Estimated by a model fitted to DFT

According to estimated r2SCAN+rVV10, P63/mmc RhTe(10-10) on Fm-3m HfN(100) has a work of separation of 1.55 J m-2.